Estimated by a model fitted to DFT

Nb₃Ge(100)/Ca₄P₂O(001) junction by ML-r²SCAN+rVV10 (remark: this method failed a lab check: work of separation) => ideal work of separation 1.75 J m⁻²
Pm-3m ThRh3(100) on P4/mmm FePt(001) by ML-r²SCAN+rVV10 => ideal work of separation 4.95 J m⁻²
TaC(100)/BaMoO₃(110) junction by ML-r²SCAN+rVV10 => ideal work of separation 1.17 J m⁻²
Fm-3m NbN(100) on Fm-3m PbS(100) by ML-r²SCAN+rVV10 (remark: this method failed a lab check: work of separation) => ideal work of separation 1.2 J m⁻²
Yb(111)/Zr(10-11) junction by ML-r²SCAN+rVV10 => ideal work of separation 2.08 J m⁻²
I-4 Ni3P(110) on Fd-3m TiW(111) [bcc (111)] by ML-r²SCAN+rVV10 => ideal work of separation 4.27 J m⁻²
V(100)/Cr₃C₂(001) junction by ML-r²SCAN+rVV10 => ideal work of separation 4.89 J m⁻²
GdSb(100)/IrSi(011) junction by ML-r²SCAN+rVV10 => ideal work of separation 2.09 J m⁻²
Ba₃W₂O₉(01-12)/BiInO₃(010) junction by ML-r²SCAN+rVV10 => ideal work of separation 0.98 J m⁻²
Ti₃Se₄(10-10)/Pt₃Ge(101) junction by ML-r²SCAN+rVV10 => ideal work of separation 1.97 J m⁻²
Pd(110)/PrPt₂(111) junction by ML-r²SCAN+rVV10 => ideal work of separation 4.07 J m⁻²
Bi₂TeO₅(100)/AlAs(100) junction by ML-r²SCAN+rVV10 => ideal work of separation 0.95 J m⁻²
Fd-3m LaPt2(100) on Fm-3m CaO(100) by ML-r²SCAN+rVV10 (remark: this method failed a lab check: work of separation) => ideal work of separation 1.02 J m⁻²
Cr(110) coating on Ga-terminated Ti₂GaC(0001) by ML-r²SCAN+rVV10 (remark: this method has passed no lab check, and failed one on pairs that react) => ideal work of separation 3.83 J m⁻²
SrGa₄(103)/FeRh(110) junction by ML-r²SCAN+rVV10 => ideal work of separation 2.43 J m⁻²
V₃Ge(100)/Ag₃Sn(001) junction by ML-r²SCAN+rVV10 => ideal work of separation 2.49 J m⁻²